compound; symmetry; case; theory; remark; result
Ga3Os gate electrode on a-ZrO2; -; -; ML-r2SCAN; a learned potential made the glass; work of separation W_sep without relaxation 1.06 J/m2
triclinic C3H5N9; P-1, #2; -; ML-r2SCAN; -; static dielectric constant 3.98
rhombohedral Cr11O15Cl3; R-3, #148; -; ML-r²SCAN+U; -; effective mass of electrons 6.9 m0
triclinic Na4Li2Ti2Ni3CO12; P-1, #2; -; ML-r²SCAN+U, with HSE06's ε∞; -; static dielectric constant 14.7
PdCoO2 (01-15)/TiN (100) interface; -; -; ML-r²SCAN+rVV10; this method failed a lab check; interfacial work of separation 2.45 J/m2
triclinic Tl2KAgF6; P-1, #2; -; ML-r2SCAN; -; predicted electronic band gap 1.76 eV
BeO (11-20) on Ag2BaSnS4 (001); -; -; ML-r²SCAN+rVV10 with HSE06 band edges; -; VBM of BeO relative to Ag2BaSnS4 -3.48 eV
orthorhombic Mg6Zr3In6Cu7; Fmmm, #69; -; ML-r2SCAN; -; bare plasma frequency ωpl 3.27 eV
orthorhombic La5IrGa2(110) slab; Pbam, #55; -; ML-LDA; -; workfunction 2.90 eV
orthorhombic Mg2ZnSn12Pt5(001) slab; Immm, #71; -; ML-RPBE; -; E_ads(N) from RPBE 1.05 eV
Cs2GaAlSe4; I-4; -; ML-r2SCAN; -; bulk modulus K 22.9 GPa
orthorhombic GeAs2; Pbam, #55; indium incorporated on the arsenic sublattice; ML-DD-RSH-CAM; further charges may be stable; acceptor level (0/-) above Ev 0.70 eV
Zr2TiInO; P4/mmm; -; ML-r2SCAN; -; bare plasma frequency ωpl 2.67 eV
amorphous Hf87Sc10Y3 oxide; -; -; ML-r²SCAN+rVV10; a learned potential made the glass; energy of formation ΔEf -3.75 eV/atom
MgHfPtZn; F-43m; -; ML-HSE06; -; predicted electronic band gap 0.00 eV
triclinic La3OsIr; P-1, #2; -; ML-r2SCAN; -; heat of formation -0.42 eV/atom